YAuPd2Zn (Imm2) was studied in ML-r²SCAN, where its ν equals 0.38.
Within ML-r²SCAN, CaIr4Ag (P-3) is found to have a ν of 0.33.
Within ML-r²SCAN, LiAl5AgAu7 (Cmcm) is found to have a ν of 0.38.
Within ML-r²SCAN, ZrPd6Ag (P4/mmm) is found to have a ν of 0.35.
BaNbAlPt (P-3m1) was studied in ML-r²SCAN, where its ν equals 0.33.
Within ML-r²SCAN, Cr10Bi3Se3 (P-62m) is found to have a ν of 0.30.
Within ML-r²SCAN, Zr5CuPb3 (P6_3/mcm) is found to have a ν of 0.26.
Pd7Zn (Fm-3m) was studied in ML-r²SCAN, where its ν equals 0.37.
Within ML-r2SCAN+rVV10, MgC2O2 (P2_1/m) is found to have a ν of 0.30.
Within ML-r²SCAN, PrSbS (Pnma) is found to have a ν of 0.24.
Within ML-r2SCAN+rVV10, CsEuSiS4 (P2_12_12_1) is found to have a ν of 0.27.
Nb3NiSi3 (C2/m) was studied in ML-r²SCAN, where its ν equals 0.28.